Estimates for ideal, clean interfaces

Calculations on the Ti3Al(10-10)/Pr(0001) interface with ML-estimated r²SCAN+rVV10 yield a work of separation of 2.69 J/m².
Calculations on the LaPd3(100)/LaYO3(100) interface with ML-estimated r²SCAN+rVV10 (remark: this method failed a lab check: work of separation) yield a work of separation of 1.28 J/m².